Surrogate-model predictions

monoclinic HfO2, nearest-neighbor pair of zirconium substituting for hafnium and boron substituting for hafnium | ML-HSE06 (remark: shallow levels aren't counted) | location of ε(+1/0) above the valence band edge: 0.64 eV
germanium, Pd_Ge with a neighbouring V_Ge, q = 0 | ML-r2SCAN | migration barrier: 0.94 eV
α-Al2O3, interstitial P atom in the +1 charge state | estimated r2SCAN | migration barrier: 2.06 eV
monoclinic ZrO2 (space group P21/c), Ti occupying one Zr site with interstitial N as its nearest neighbour | ML-estimated HSE06 | fixed-charge binding energy for Ti_Zr(0) + N_i(+2) → Ti_Zr–N_i(+2): 0.47 eV
4H-SiC (space group P63mc), Cl_C-Te_Si pair | ML-estimated HSE06 (remark: shallow levels aren't counted) | thermodynamic charge transition level (0/-1) from the valence band: 2.97 eV
zinc-blende InP, Ga on P's site next to Ge on In's site | estimated HSE06 (remark: shallow levels aren't counted) | transition level for +1/0 relative to the VBM: 0.51 eV
Sc2O3 (space group Ia-3), interstitial Ta atom in charge state +5, bixbyite | surrogate HSE06 | hopping barrier for long-range diffusion: 2.33 eV
β-Si3N4, nearest-neighbour configuration of the Sn_Si substitutional defect and Fe on the Si sublattice | estimated HSE06 (remark: shallow levels aren't counted) | transition level above valence band (-2/-4): 5.01 eV
diamond cubic Si, substitutional Pd on the Si site as a nearest neighbour of Sn at a site normally held by Si | ML-HSE06 (remark: shallow levels aren't counted) | transition level for +1/0 relative to the VBM: 0.36 eV
diamond, Mo_C-H_i complex | ML-predicted HSE06 (remark: shallow levels aren't counted) | transition level above valence band (0/-1): 4.65 eV
wurtzite BeO (space group P63mc), vacancy of O next to interstitial Cr | surrogate HSE06 (remark: shallow levels aren't counted) | +1/0 level, VBM-referenced: 5.71 eV
In0.5Ga0.5As, with In and Ga in alternate (001) planes (the real alloy is mostly random), Re on the Ga site paired with Zr in place of one Ga atom | ML-predicted HSE06 (remark: shallow levels aren't counted) | +2/+1 level relative to the VBM: 0.18 eV
beta-Ga2O3 (space group C2/m), complex of Ag replacing a Ga atom and substitutional C on the O sublattice | estimated HSE06 | association energy for Ag_Ga(-2) + C_O(0) → Ag_Ga–C_O(-2): 0.07 eV
cassiterite (SnO2), Ga_Sn-S_O complex | ML-estimated HSE06 | complex binding energy, Ga_Sn(-1) + S_O(+2) → Ga_Sn–S_O(+1): 1.62 eV
wurtzite AlN, Hf on Al's site next to interstitial C | estimated HSE06 | binding energy for Hf_Al(+1) + C_i(0) → Hf_Al–C_i(+1): 0.78 eV
zinc-blende GaAs, Ti in place of one Ga atom beside Te at an As site | estimated HSE06 | binding energy with pair and constituents neutral: 0.15 eV
orthorhombic Si2N2O, substitutional Sr on the Si site and a single K interstitial on neighbouring sites | ML-estimated HSE06 | binding energy with the Fermi level at the valence band's top: -0.09 eV
InGaZnO4 (space group P2/m), complex of Al on the In site and a Li interstitial, an ordered alloy | ML-HSE06 | binding energy associated with Al_In(0) + Li_i(+1) → Al_In–Li_i(+1): 0.14 eV
GeO2 (space group P42/mnm), platinum migration by the interstitial mechanism, rutile, charge +2 | ML-estimated r2SCAN | migration barrier: 1.19 eV
2H-WSe2 (space group P63/mmc), nearest-neighbour pair of B occupying one W site and a single Se vacancy | ML-predicted HSE06 | association energy for B_W(-2) + v_Se(0) → B_W–v_Se(-2): 0.64 eV
cubic In2O3, extra O atom between lattice sites and one C atom in an interstitial position on neighbouring sites | estimated HSE06 (remark: shallow levels aren't counted) | +4/+2 level, VBM-referenced: 0.87 eV
wurtzite ZnO (space group P63mc), interstitial Cu next to interstitial N | ML-estimated HSE06 | complex binding energy for total charge 0: 1.2 eV
HfZrO4 (space group Pc), first-neighbour pair formed by the Mg-on-Hf substitution and the Fe interstitial, an ordered alloy | ML-predicted HSE06 | complex binding energy, Mg_Hf(-2) + Fe_i(+1) → Mg_Hf–Fe_i(-1): 0.93 eV
BAs, mobile interstitial I [-1], zinc-blende | surrogate r2SCAN | migration enthalpy: 1.66 eV